Al₂O₃–La₂O₃–SiO₂ glass (39.7 mol% Al₂O₃, 32.8 mol% La₂O₃, 27.6 mol% SiO₂) was studied in an ML model of a learned potential, where its density (d) equals 4.33 g cm⁻³.

Within ML-HSE06+SOC, the junction between Ge₀.₉₆₈₇₅Si₀.₀₃₁₂₅ and GaAs, strained to AlSb (001) (remark: this method failed a lab check) is found to have a conduction band offset of GaAs with respect to Si₀.₀₃₁₂₅Ge₀.₉₆₈₇₅ of 0.12 eV.